Predictions of a model fitted to DFT for known or invented materials:

Calculations on double-layer AlSiSe with ML-r2SCAN+rVV10 (remark: this method failed a lab check) yield an ideal work of separation of 0.241 J m-2.
Calculations on double-layer BaBr<sub>2</sub> with ML-r2SCAN+rVV10 (remark: this method failed a lab check) yield an ideal work of separation of 0.264 J m-2.
With ML-r2SCAN+rVV10, we obtain for double-layer Lu<sub>2</sub>CCl<sub>2</sub> (remark: this method failed a lab check) an ideal work of separation of 0.236 J m-2.
With ML-r2SCAN+rVV10, we obtain for double-layer ZrSe<sub>2</sub>Br<sub>2</sub> (remark: this method failed a lab check) an ideal work of separation of 0.226 J m-2.
With ML-r2SCAN+rVV10, we obtain for bilayer YTe3 (remark: this method failed a lab check) an ideal work of separation of 0.380 J m-2.
Calculations on double-layer PuI<sub>4</sub> with ML-r2SCAN+rVV10 (remark: this method failed a lab check) yield an ideal work of separation of 0.220 J m-2.
Calculations on double-layer NiBr<sub>2</sub> with ML-r2SCAN+rVV10 (remark: this method failed a lab check) yield an ideal work of separation of 0.220 J m-2.
Calculations on double-layer VRhTe<sub>4</sub> with ML-r2SCAN+rVV10 (remark: this method failed a lab check) yield an ideal work of separation of 0.417 J m-2.
With ML-r2SCAN+rVV10, we obtain for double-layer Sb<sub>4</sub>Te<sub>3</sub>S<sub>3</sub> (remark: this method failed a lab check) an ideal work of separation of 0.301 J m-2.
With ML-r2SCAN+rVV10, we obtain for bilayer GeI4 (remark: this method failed a lab check) an ideal work of separation of 0.186 J m-2.
With ML-r2SCAN+rVV10, we obtain for double-layer CrPSe<sub>3</sub> (remark: this method failed a lab check) an ideal work of separation of 0.287 J m-2.
Calculations on double-layer Sb<sub>2</sub>TeSe<sub>2</sub> with ML-r2SCAN+rVV10 (remark: this method failed a lab check) yield an ideal work of separation of 0.311 J m-2.